# Surrogate-model predictions for real and hypothetical materials (not first-principles results)

formula & space group & method & remark & result \\
\hline
hexagonal cadmium sulfide (10$\bar{1}$0) covered by tantalum dioxide (100) & - & ML-r2SCAN+rVV10 with HSE06 band edges & this method failed a lab check & hole barrier height 2.25 eV \\
Y$_{7}$SiS$_{5}$ & Cmcm, no. 63 & ML-DFT-r2SCAN & - & ħω_p,min 1.98 eV \\